Machine-learning estimates, not calculations

| crystal | functional | remark | result |
|---|---|---|---|
| P4/nmm zirconium monosulfide (001) deposited on I-4 zinc thiogallate (100) | ML-r2SCAN+rVV10 | this method failed a lab check: work of separation | work per unit area to separate the interface into two free surfaces 0.8 J m-2 |
| R-3m sodium azide (11-20) deposited on Pm-3m lead titanate (100) | ML-r2SCAN+rVV10 | - | work per unit area to separate the interface into two free surfaces 0.83 J m-2 |
| niobium(110) deposited on scandium nitride (001) (rock salt type) | ML-r2SCAN+rVV10 | this method failed its lab check | reversible work per unit area to separate the interface into two free surfaces 2.14 J m-2 |
| I4/mcm pentamolybdenum trisilicide (101) deposited on Fd-3m ZrMo2(111) | ML-r2SCAN+rVV10 | - | work per unit area to separate the interface into two free surfaces 5.34 J m-2 |
| Fm-3m calcium(111) deposited on P4/nmm lanthanum copper oxysulfide (001) | ML-r2SCAN+rVV10 | this method failed a lab check: work of separation | work per unit area to separate the interface into two free surfaces 1.99 J m-2 |
| C2/m Pt3Si(110) deposited on Pm-3m LaMg(110) | ML-r2SCAN+rVV10 | - | work per unit area to separate the interface into two free surfaces 3.79 J m-2 |
| indium(101) deposited on niobium carbide (110) (rock salt type) | ML-r2SCAN+rVV10 | this method has passed no lab check, and failed one on pairs that react | reversible work per unit area to separate the interface into two free surfaces 2.32 J m-2 |
| P63/mcm Y5Si3(0001) deposited on P6/mmm titanium diboride (10-11) | ML-r2SCAN+rVV10 | - | work per unit area to separate the interface into two free surfaces 2.95 J m-2 |
| Pm-3m SrTl(111) on I4/mcm Ta5Si3(101) | ML-r2SCAN+rVV10 | - | work per unit area to separate the interface into two free surfaces 2.12 J m-2 |
| I4/mmm hafnium dihydride (112) deposited on I4/mcm diiron boride (101) | ML-r2SCAN+rVV10 | - | work per unit area to separate the interface into two free surfaces 3.44 J m-2 |
| P6/mmm ZrB2(10-11) on Fm-3m ScB12(110) | ML-r2SCAN+rVV10 | - | work per unit area to separate the interface into two free surfaces 3.99 J m-2 |
| Pm-3m BaNbO3(100) deposited on I4/mmm Ba4Sb2O(001) | ML-r2SCAN+rVV10 | this method failed a lab check: work of separation | work per unit area to separate the interface into two free surfaces 0.95 J m-2 |